Machine-learning estimates, not calculations

estimated r²SCAN+rVV10 gives Pm-3m ErMg(111) on P-3m1 ZrSe2(0001) (remark: this method failed a lab check: work of separation) a work of separation of 2.2 J/m^2. estimated r²SCAN+rVV10 gives a tungsten disilicide (110) [I4/mmm]/SnSb<sub>2</sub>Te<sub>4</sub>(0001) [R-3m] stack (remark: this method failed a lab check: work of separation) a work of separation of 1.6 J/m^2. estimated r²SCAN+rVV10 predicts that an iron rhodium (100) [Pm-3m]/Cu<sub>2</sub>ZnSiTe<sub>4</sub>(001) [I-42m] stack (remark: this method failed a lab check: work of separation) has a work of separation of 2.3 J/m^2. estimated r²SCAN+rVV10 gives a KHoS<sub>2</sub>(10-14) [R-3m]/CaMg<sub>2</sub>As<sub>2</sub>(10-11) [P-3m1] stack a work of separation of 0.8 J/m^2. estimated r²SCAN+rVV10 gives a CuAl(001) [C2/m]/nickel oxide (100) [Fm-3m] stack (remark: this method failed a lab check: work of separation) a work of separation of 1.8 J/m^2. estimated r²SCAN+rVV10 predicts that P6/mmm YCu5(10-10) on P63/mmc MgMoN2(0001) (remark: this method failed a lab check: work of separation) has a work of separation of 2.4 J/m^2. estimated r²SCAN+rVV10 predicts that a BaNb<sub>4</sub>O<sub>6</sub>(001) [P4/mmm]/CuMnAs(001) [P4/nmm] stack has a work of separation of 1.5 J/m^2. estimated r²SCAN+rVV10 gives a zinc antimonate (100) [P4<sub>2</sub>/mnm]/MgSe<sub>2</sub>(100) [Pa-3] stack a work of separation of 1.3 J/m^2. estimated r²SCAN+rVV10 predicts that an InGaSb<sub>2</sub>(100) [P-4m2] [zincblende (110)]/hafnium oxide (001) [P4<sub>2</sub>/nmc] stack has a work of separation of 0.3 J/m^2. estimated r²SCAN+rVV10 predicts that a FeAl<sub>3</sub>Si<sub>2</sub>(001) [Pbcn]/gold(110) [Fm-3m] stack has a work of separation of 3.3 J/m^2. estimated r²SCAN+rVV10 predicts that Fm-3m AcH2(111) on Pm-3m ScPd3(110) has a work of separation of 2.6 J/m^2. estimated r²SCAN+rVV10 gives a NbGa<sub>3</sub>(001) [I4/mmm]/GeAsSe(001) [Pnna] stack (remark: this method failed a lab check: work of separation) a work of separation of 1.1 J/m^2. estimated r²SCAN+rVV10 predicts that a barium antimonate (10-11) [P-31m]/copper niobium sulfide (110) [P-43m] stack has a work of separation of 0.7 J/m^2. estimated r²SCAN+rVV10 predicts that an iron(111) [Im-3m]/neodymium oxyselenide (0001) [P-3m1] stack (remark: this method failed a lab check: work of separation) has a work of separation of 2.1 J/m^2. estimated r²SCAN+rVV10 predicts that a titanium(III) oxide (0001) [R-3c]/PdCoO<sub>2</sub>(0001) [R-3m] stack has a work of separation of 5.3 J/m^2. estimated r²SCAN+rVV10 gives a PrCd(100) [Pm-3m]/ruthenium diboride (110) [Pmmn] stack a work of separation of 3.2 J/m^2. estimated r²SCAN+rVV10 gives Ag(001) on SiC(110) (zinc blende structure) (remark: this method failed its lab check) a work of separation of 1.9 J/m^2. estimated r²SCAN+rVV10 predicts that an iridium monosilicide (011) [Pnma]/RbSmS<sub>2</sub>(0001) [R-3m] stack (remark: this method failed a lab check: work of separation) has a work of separation of 0.4 J/m^2. estimated r²SCAN+rVV10 predicts that a SmRh(100) [Pm-3m]/cadmium uranate (010) [Cmmm] stack (remark: this method failed a lab check: work of separation) has a work of separation of 3 J/m^2. estimated r²SCAN+rVV10 predicts that a rhodium(100) [Fm-3m]/NbIr<sub>3</sub>(111) [Pm-3m] stack has a work of separation of 5.3 J/m^2. estimated r²SCAN+rVV10 gives a titanium carbide (100) [Fm-3m]/barium hexafluorostannate (01-12) [R-3] stack (remark: this method failed a lab check: work of separation) a work of separation of 0.7 J/m^2. estimated r²SCAN+rVV10 predicts that a HfW<sub>2</sub>(111) [Fd-3m]/aluminum(100) [Fm-3m] stack has a work of separation of 4.8 J/m^2. estimated r²SCAN+rVV10 predicts that Fm-3m Ag(111) on Pbcn MgTe2O5(010) (remark: this method failed a lab check: work of separation) has a work of separation of 0.7 J/m^2. estimated r²SCAN+rVV10 gives Pt(001) on Zr-ended CaZrO3(010) (orthorhombic perovskite structure) (remark: this method failed a lab check: a work of adhesion's change between two substrates) a work of separation of 1.9 J/m^2.